Estimated by a model fitted to DFT

{"formula": "cubic ZrRu(111)/trigonal MgI2(01-11) interface", "xc": "ML-r²SCAN+rVV10", "remark": "this method failed a lab check: work of separation", "work of separation [J m-2]": 1.55}
{"formula": "fcc Au(111)/cubic CuI(111)B interface", "xc": "ML-r²SCAN+rVV10", "remark": "this method failed a lab check: work of separation", "work of separation [J m-2]": 0.63}
{"formula": "tetragonal Sn(110)/SnSe(100) [Pnma] interface", "xc": "ML-r²SCAN+rVV10", "remark": "this method failed a lab check: work of separation", "work of separation [J m-2]": 0.46}
{"formula": "cubic Fe3O4(100)/rock-salt LiF(100) interface", "xc": "ML-r²SCAN+rVV10", "remark": "this method failed a lab check: work of separation", "work of separation [J m-2]": 1.36}
{"formula": "tetragonal Nb4N5(100)/trigonal Se(10-10) interface", "xc": "ML-r²SCAN+rVV10", "remark": "this method failed a lab check: work of separation", "work of separation [J m-2]": 1.7}
{"formula": "orthorhombic LaInO3(100)/cubic TiCoSb(110) interface", "xc": "ML-r²SCAN+rVV10", "work of separation [J m-2]": 2.4}
{"formula": "Pm-3n V3Sb(110) on Im-3m Nb(110)", "xc": "ML-r²SCAN+rVV10", "work of separation [J m-2]": 4.66}
{"formula": "rock-salt LaBi(100)/monoclinic ZnWO4(010) interface", "xc": "ML-r²SCAN+rVV10", "remark": "this method failed a lab check: work of separation", "work of separation [J m-2]": 1.29}
{"formula": "monoclinic NbTe2(10-1)/orthorhombic ZrSi(010) interface", "xc": "ML-r²SCAN+rVV10", "work of separation [J m-2]": 1.02}
{"formula": "P-421c Pd4Se(001) on P-4m2 AlInP2(100) [zincblende (110)]", "xc": "ML-r²SCAN+rVV10", "remark": "this method failed a lab check: work of separation", "work of separation [J m-2]": 2.85}
{"formula": "Pm-3n Mo3Ge(100) on P42/nmc ZrO2(001)", "xc": "ML-r²SCAN+rVV10", "remark": "this method failed a lab check: work of separation", "work of separation [J m-2]": 1.88}
{"formula": "cubic Mo3Si(111)/cubic BAs(111)A interface", "xc": "ML-r²SCAN+rVV10", "remark": "this method failed a lab check: work of separation", "work of separation [J m-2]": 3.64}